Machine-learning estimates, not calculations

Q: What does estimated HSE06 give for Ba on Hf's site next to La on Hf's site in monoclinic HfO2 in P21/c?
A: The Eb ((Ba_Hf–La_Hf)⁻¹ from Ba_Hf⁰ + La_Hf⁻¹, positive = bound) is 0.5 eV.